# Learned estimates of DFT results for possibly hypothetical materials (not first-principles results)

ML-r²SCAN run on CaSi2O5 in P2/c, monoclinic (remark: without LO-TO splitting) finished: top optical phonon = 1133 cm-1
ML-r²SCAN+rVV10 run on Li2Sc3Ag2BiS8 in P-1, triclinic (remark: without LO-TO splitting) finished: top optical phonon = 357 cm-1